These calculated values have been blurred a little, so none is exact

{"compound": "HfO2", "space_group": "Pca21", "system": "Au migration by the interstitial mechanism, polar orthorhombic, charge +3", "method": "approximate DFT-r2SCAN", "migration barrier (along [0 0 1]) [eV]": 2.28}
{"compound": "AlAs (aluminum arsenide)", "system": "interstitial phosphorus (P_i) diffusion, singly negative", "method": "approximate DFT-r2SCAN", "migration barrier (in all three dimensions) [eV]": 1.4}
{"compound": "ZnO (zinc oxide)", "system": "interstitial germanium (Ge_i) diffusion, doubly positive", "method": "approximate DFT-r2SCAN", "remark": "In r2SCAN a form with the displaced host atom further from the guest, or the host further rearranged, lies up to 0.3 eV below the lowest compact form", "migration barrier (within the (0 0 1) plane) [eV]": 0.26}
{"compound": "BN", "space_group": "P63/mmc", "system": "As migration by the interstitial mechanism, hexagonal, charge +1, unpaired electrons: 2", "method": "approximate DFT-HSE06", "migration barrier (within the (0 0 1) plane) [eV]": 0.17}
{"compound": "MgO (magnesium oxide)", "system": "interstitial lithium (Li_i) diffusion, singly positive", "method": "approximate DFT-HSE06", "migration barrier (in all three dimensions) [eV]": 1.37}
{"compound": "C", "space_group": "Fd-3m", "system": "Si migration by the vacancy mechanism, diamond-cubic, on C's site, paired with a vacancy of C, charge -2", "method": "approximate DFT-r2SCAN", "migration barrier (in all three dimensions) [eV]": 8.11}
{"compound": "bixbyite indium oxide", "system": "interstitial chlorine (Cl_i) diffusion, singly positive", "method": "approximate DFT-r2SCAN", "migration barrier (in all three dimensions) [eV]": 1.68}
{"compound": "GaAs (gallium arsenide)", "system": "interstitial chlorine (Cl_i) diffusion, singly negative", "method": "approximate DFT-r2SCAN", "migration barrier (in all three dimensions) [eV]": 1.24}
{"compound": "monoclinic zirconia", "system": "interstitial nickel (Ni_i) diffusion, doubly positive", "method": "approximate DFT-r2SCAN", "remark": "At the highest saddle the closed shell isn't the lowest electronic state; If the spin changes on the way, to 2 unpaired electrons, the barrier in r2SCAN could be as low as 3.06 eV; If the spin changes on the way, to 2 unpaired electrons, the barrier in HSE06 could be as low as 2.79 eV", "migration barrier (within the (1 0 0) plane) [eV]": 3.32}
{"compound": "ZnTe", "space_group": "F-43m", "system": "Mo migration by the interstitial mechanism, zinc-blende, charge 0", "method": "approximate DFT-HSE06", "remark": "The search reached its limit of time before it had tried every likely hop, so a lower path is likelier than usual; At the highest saddle the closed shell isn't the lowest electronic state; If the spin changes on the way, to 4 unpaired electrons, the barrier in r2SCAN could be as low as 0.58 eV; If the spin changes on the way, to 4 unpaired electrons, the barrier in HSE06 could be as low as 0.59 eV; If the spin changes on the way, to 2 unpaired electrons, the barrier in r2SCAN in the smaller cell could be as low as 1.16 eV", "migration barrier (in all three dimensions) [eV]": 2.05}
{"compound": "bulk 2H-tungsten diselenide", "system": "interstitial molybdenum (Mo_i) diffusion, doubly positive, unpaired electrons: 4", "method": "approximate DFT-r2SCAN", "remark": "r2SCAN's barrier changed by -0.13 eV from the smaller supercell to the larger, so it may not be converged in the cell's size", "migration barrier (within the (0 0 1) plane) [eV]": 0.75}
{"compound": "ordered ferroelectric HZO", "system": "interstitial silver (Ag_i) diffusion, singly positive", "method": "approximate DFT-r2SCAN", "migration barrier (along [1 0 0]) [eV]": 1.16}
{"compound": "GaSb", "space_group": "F-43m", "system": "Br migration by the interstitial mechanism, zinc-blende, charge +1", "method": "approximate DFT-r2SCAN", "remark": "The final single points moved r2SCAN's barrier by -0.14 eV, so it depends on the k-points, or on which electronic state a run finds", "migration barrier (in all three dimensions) [eV]": 1.33}
{"compound": "GaP (gallium phosphide)", "system": "interstitial gold (Au_i) diffusion, singly negative", "method": "approximate DFT-r2SCAN", "migration barrier (in all three dimensions) [eV]": 1.25}
{"compound": "garnet YAG", "system": "interstitial zirconium (Zr_i) diffusion, doubly positive", "method": "approximate DFT-HSE06", "remark": "At the highest saddle the closed shell isn't the lowest electronic state; If the spin changes on the way, to 2 unpaired electrons, the barrier in r2SCAN could be as low as 1.94 eV; If the spin changes on the way, to 2 unpaired electrons, the barrier in HSE06 could be as low as 2.12 eV", "migration barrier (in all three dimensions) [eV]": 1.99}
{"compound": "4H-silicon carbide", "system": "interstitial oxygen (O_i) diffusion, doubly negative", "method": "approximate DFT-HSE06", "migration barrier (within the (0 0 1) plane) [eV]": 2.84}